Approximate values: calculated results with some random noise added.

Evaluating the lowest energy found relative to the nearest-neighbour configuration for defects 4.71 Å apart in charge state -2 for a B–B defect pair (BGe–BGe) in diamond-cubic Ge (Fd3̄m) with approximate r2SCAN gives -0.59 eV.
Approximate r2SCAN+rVV10 with HSE06 band edges | ML MoS₂ on a W(100) electrode (remark: the sheet didn't stay whole; this method failed a lab check: a barrier's change between two contacts, against spectra) | electron injection barrier | 0.83 eV
Density functional theory with approximate r2SCAN (Ansatz, on VASP's structure) puts the segregation energy E_seg from the bulk for substitutional B on Si site 2 (4 Ti and 4 Si neighbors) in the film of the amorphous Ti₀.₅₀Si₀.₅₀/Si contact (sample 3) at -0.29 eV.
Entry for Co2Si on Si(001), with segregated As (remark: this method failed its lab check): approximate r2SCAN with HSE06 band edges hole injection barrier = about 0.83 eV.
For H as an interstitial at the interface of Si0.5Ge0.5 on Si(111) (0.65×10¹⁴ per cm²) (remark: the alloy is an ordered stand-in), the energy of segregation to the interface from within Si₀.₅Ge₀.₅ at the approximate r2SCAN level of theory is -0.05 eV.
Question: For Sn in place of Ge or Si at the interface of Si0.75Ge0.25 on Si(001) (1.69×10¹⁴ per cm²) (remark: the alloy is an ordered stand-in), what is the band offset shift (Si₀.₇₅Ge₀.₂₅ − Si) in approximate HSE06? Answer: 0.02 eV.
